Sr2RhZn (P21/m) by ML-r2SCAN => room-temperature resistivity 24.7 uOhm cm
Co<sub>3</sub>Mo/a-ZrO<sub>2</sub> by ML-r2SCAN (remark: a learned potential made the glass; this method failed a lab check) => effective work function of the metal on the dielectric 4.31 eV
amorphous Zr87Al13 oxynitride with 16% N by ML-r2SCAN+rVV10 (remark: a learned potential made the glass) => per-atom formation energy -3.27 eV/atom
C<sub>11</sub>H<sub>7</sub>ClO<sub>3</sub> (P-1, triclinic) by ML-r2SCAN+rVV10 => estimated E<sub>g</sub> 2.57 eV
Sr<sub>6</sub>Pd<sub>2</sub>Ni (C2/m, monoclinic) by ML-r2SCAN+rVV10 => ħω_p 2.49 eV
Sr2CuAgAs2 (Pmma), neutral Ag vacancy defect, Ag-rich chemical potentials by ML-r2SCAN+rVV10 => energy of formation 0.12 eV
Sr2MgNiIn6 (P-3m1) by ML-r2SCAN => ħω_p 4.25 eV
La<sub>3</sub>Fe<sub>3</sub>Co<sub>10</sub>Ge<sub>8</sub>(001) surface (P-1, triclinic) by ML-r2SCAN => surface energy γ 1.44 J/m^2
La<sub>2</sub>Ir<sub>4</sub>InAs<sub>3</sub> (P-4m2, tetragonal) by ML-r2SCAN => bulk modulus B 157 GPa
Sr<sub>3</sub>Li<sub>4</sub>Mo<sub>3</sub>S<sub>12</sub>O<sub>4</sub> (P2<sub>1</sub>/c, monoclinic), molybdenum-on-strontium antisite defect (MoSr), at the defect's most favorable μ limit by ML-r2SCAN with HSE06 band edges (remark: further charges may be stable) => midgap formation energy 3.49 eV
NiTeO<sub>4</sub>(11-1) surface (P2<sub>1</sub>/c, monoclinic) by ML-r2SCAN+U => VBM depth below vacuum 7.62 eV
amorphous Zn34Sn33In20W13 oxide by ML-r2SCAN+rVV10 (remark: a learned potential made the glass) => per-atom formation energy -1.81 eV/atom
Cr2SiOSe4 (P21), (001) surface by ML-r2SCAN => VBM depth below vacuum 5.59 eV
ScGeO (P4/nmm), (001) surface by an ML model of the study of adsorption in HSE06+D4 (starting from r2SCAN+D4's structures) => ΔE<sub>ads</sub>(CO) at the HSE06-D4 level -0.93 eV
In(101) deposited on YF<sub>3</sub>(010) by ML-r2SCAN+rVV10 with HSE06 band edges => φ<sub>Bn</sub> 3.39 eV
ZnSe<sub>1−x</sub>Te<sub>x</sub> (x = 0.5)–Zn<sub>0.75</sub>Mg<sub>0.25</sub>S<sub>0.25</sub>Se<sub>0.75</sub> heterointerface, (001) orientation, at the in-plane lattice constant of GaAs by ML-HSE06+SOC (remark: this method failed a lab check) => conduction band lineup (second layer measured from the first layer) -0.29 eV